The numbers that follow are not calculations or measurements: all are machine-learned estimates of what the specified method would give. Some random noise has been added.

Based on estimated HSE, the interstitial-to-cluster binding energy for a vacant site bordered by two P in substitutional positions in Ge after capturing an extra Nb atom between lattice sites (remark: all defects neutral) is estimated at about 3.5 eV.
The estimated HSE prediction for the binding energy (positive if they attract) (between neutral defects) of the Ba_Si–H_i pair in zinc-blende GeSi (F-43m, an ordered alloy) is 2.29 eV.
The pair binding energy for neutral pair from neutral constituents (positive means attraction) that estimated HSE assigns to As on Ge's site next to interstitial Hf in zinc-blende SiGe (F-43m, an ordered alloy) is 0.60 eV.
If estimated HSE is used for the defect in diamond-cubic Ge (No. 227) made by adding a single Hf interstitial to the vacancy-dopant cluster S4V, the resulting incremental binding energy (separate cluster and interstitial minus the combined complex, all neutral) is 2.94 eV.
Estimated HSE binding energy (positive if they attract) (between neutral defects) for Cd on Si's site next to Mg on Si's site in zinc-blende SiGe (F-43m, an ordered alloy): 0.5 eV.
The binding energy (positive if bound) for neutral pair from neutral constituents that estimated HSE assigns to Ti on Si's site next to interstitial Ag in diamond cubic Si (Fd-3m) is 2.56 eV.
Estimated HSE predicts the binding energy (positive if they attract) (between neutral defects) for Nb on Ge's site next to interstitial Ta in diamond-cubic Ge (Fd-3m) to be about 1.60 eV.
For reference, the estimated HSE E_b (> 0 is attractive) for neutral defects for the (Fe_Si + Mg_Si) complex in zinc blende SiGe (alloy with ordered site occupancy) is 0.5 eV.
For reference, the estimated HSE binding energy (positive if they attract) (between neutral defects) for a Pd interstitial next to Ti on a lattice site in germanium is 1.3 eV.
The estimated HSE value of the E_b (neutral pair from neutral constituents, positive if bound) for a pair made of a substitutional B impurity and a substitutional Nb impurity in diamond-cubic Ge (Fd-3m, #227) is about 1.39 eV.
The table lists the estimated HSE binding energy (neutral pair from neutral constituents, energy released on pairing) for La on Ge's site next to interstitial F in diamond-cubic Ge (Fd-3m) as 2.15 eV.
Based on estimated HSE, the interstitial trapping energy (energy before capture minus energy after, neutral charge states throughout) for the vacancy-dopant cluster In2V in Ge after capturing one Cr atom in an interstitial position is estimated at 1.7 eV.
Result for a substitutional W atom next to a substitutional Cr atom in germanium, estimated HSE level, binding energy (positive if they attract) (between neutral defects): 1.79 eV.
